Machine-learning estimates, not calculations

{"formula": "MoO2(001) (P4_2/mnm) on a HfRu(100) (Pm-3m) substrate", "xc": "estimated r2SCAN+rVV10", "work of separation [J/m²]": 4.4}
{"formula": "I4/mmm TiAl3(001) on P42/mnm GeO2(100)", "xc": "estimated r2SCAN+rVV10", "remark": "this method failed a lab check: work of separation", "work of separation [J/m²]": 3.4}
{"formula": "HfTe5(021) (Cmcm) on a ZrTe(10-11) (P-6m2) substrate", "xc": "estimated r2SCAN+rVV10", "work of separation [J/m²]": 1.5}
{"formula": "TiN(001)/B-ended MoB2(0001) (rhombohedral MoB2 structure)", "xc": "estimated r2SCAN+rVV10", "remark": "this method has passed no lab check, and failed one on pairs that react", "work of separation [J/m²]": 2.2}
{"formula": "MnAl(001) (P4/mmm) on an AgScO2(01-12) (R-3m) substrate", "xc": "estimated r2SCAN+rVV10", "remark": "this method failed a lab check: work of separation", "work of separation [J/m²]": 2}
{"formula": "Zr2Si(001) (I4/mcm) on a TiRu(100) (Pm-3m) substrate", "xc": "estimated r2SCAN+rVV10", "work of separation [J/m²]": 5.7}
{"formula": "P63mc AlN(10-10) on Fddd RuAl2(101)", "xc": "estimated r2SCAN+rVV10", "work of separation [J/m²]": 2.1}
{"formula": "CoPt(100) (P4/mmm) on a MoO2(010) (P2_1/c) substrate", "xc": "estimated r2SCAN+rVV10", "work of separation [J/m²]": 1.9}
{"formula": "Na2HgO2(001) (I4/mmm) on a BaO(100) (Fm-3m) substrate", "xc": "estimated r2SCAN+rVV10", "work of separation [J/m²]": 0.6}
{"formula": "Mo(100) (Im-3m) on a TbPO4(110) (I4_1/amd) substrate", "xc": "estimated r2SCAN+rVV10", "remark": "this method failed a lab check: work of separation", "work of separation [J/m²]": 1.5}
{"formula": "V3Sb(110) (Pm-3n) on a Co2Si(100) (Pnma) substrate", "xc": "estimated r2SCAN+rVV10", "work of separation [J/m²]": 6}
{"formula": "ZrB12(111) (Fm-3m) on a NiAl(111) (Pm-3m) substrate", "xc": "estimated r2SCAN+rVV10", "work of separation [J/m²]": 4.2}